Estimates from a network trained on simulations for known or invented materials.

At the ML-r²SCANh level, monoclinic SrCaB₂O₅ (C2/c) shows a static dielectric constant of 8.2. According to ML-HSE06 hybrid DFT, a Ca_Na center in elpasolite Cs₂NaErCl₆ (remark: further charges may be stable; 4f levels left out) has a transition level above valence band (+1/0) of 6.20 eV. At the ML-RPBE level, the (100) surface of orthorhombic CaPm₂O₄ (Pnma) shows an adsorption energy of N by RPBE of 2.05 eV. According to ML-r²SCAN+rVV10 with HSE06 band edges, a Na_Sb center in monoclinic Na₃Sb₂InSe₆ (C2/m) (in the growth limit that most favours this defect) (remark: further charges may be stable) has a formation energy with Fermi level in mid gap of -0.23 eV. At the ML-r2SCAN meta-GGA level, the (116) surface of tetragonal Lu₂PtN₂ (I4/mmm) shows a work function of 3.27 eV. According to ML-r2SCAN meta-GGA, Sr2Pd3As3 (Immm) has a formation energy of -0.91 eV/atom. According to ML-HSE06 + spin-orbit coupling, the ZnS₀.₃₇₅Se₀.₃₁₂₅Te₀.₃₁₂₅/InP heterojunction, pseudomorphic on In₀.₅₆₂₅Ga₀.₄₃₇₅P(001) (remark: this method failed a lab check) has a hole barrier from the first layer into the second of -0.15 eV. According to ML-r²SCAN+rVV10, SrSn6 (R-3m) has a shear modulus of 23.4 GPa. According to ML-r2SCAN meta-GGA, a Vac_La (q = 0) center in orthorhombic La₁₂Cu₅Al (Immm) (La-rich chemical potentials) has a formation energy of 1.17 eV. At the ML-r2SCAN meta-GGA level, SrTa2P6O21 (C2/c) (at 300 K) shows an isotopically pure lattice thermal conductivity of 1.23 W/(m K). According to ML-HSE06 hybrid DFT, Rb2CuAsO4 (P21/m) has a predicted band gap of 3.55 eV. At the ML-r²SCAN+rVV10 level, amorphous Nb63Al37 oxide (remark: a learned potential made the glass) shows a formation energy of -2.95 eV/atom. According to ML-HSE06 hybrid DFT, orthorhombic La₃Ga₅ZrO₁₄ (Pna2₁) has a predicted band gap of 5.34 eV. According to ML-r²SCAN+rVV10, the PtBr₂ bilayer (remark: this method failed a lab check) has a work of separation of 0.270 J/m². According to ML-r²SCAN with hybrid band edges, the Sm₀.₉Pa₀.₁O₁.₆/Ge₇Sn insulator-semiconductor interface (remark: a learned potential made the glass; this method failed a lab check; 4f levels left out) has an electron barrier of 2.91 eV. According to ML-r2SCAN meta-GGA, the arsenic–cesium anti-site defect pair in cubic CsAs (Fm3̄m) (charge: 0) has an energy to exchange two nearby atoms of 3.46 eV. At the ML-r2SCAN meta-GGA level, Ra and H on each other's sites in Ra2HBr2F (P4/nmm) (charge: 0) shows an energy to exchange two nearby atoms of 4.84 eV. At the ML-r2SCAN meta-GGA level, SrInCuOsO6 (P4/m) shows a hole mass of 3.01 m_e. At the ML-r2SCAN meta-GGA level, a dilute Au impurity in cubic aluminium (Fm3̄m) shows a heat of solution from its element of -0.47 eV. At the ML-HSE06 + spin-orbit coupling level, the AlSb/In₀.₃₇₅Al₀.₆₂₅As₀.₂₅Sb₀.₇₅ heterojunction, pseudomorphic on GaSb(001) (remark: this method failed a lab check) shows a hole barrier from the first layer into the second of -0.09 eV. At the ML-r2SCAN meta-GGA level, amorphous SiO₂/HfO₂ with a mixed-oxide dipole layer (50% Ac, 50% Pa) (remark: a learned potential made the glass; this method failed a lab check; the HfO2 is largely crystalline) shows a threshold shift of -0.351 V. At the ML-r2SCAN meta-GGA level, a dilute Y impurity in body-centered cubic columbium shows a heat of solution from its element of 1.49 eV. According to ML-r2SCAN meta-GGA, orthorhombic NiGaCrO₄ (Imma) (remark: without LO-TO splitting) has a highest zone-center phonon frequency of 701 cm-1. According to ML-r²SCAN+rVV10 with HSE06 band edges, cubic Ar(111) grown on trigonal BaMg₂Sb₂(0001) has a valence offset (film less substrate) of -6.97 eV.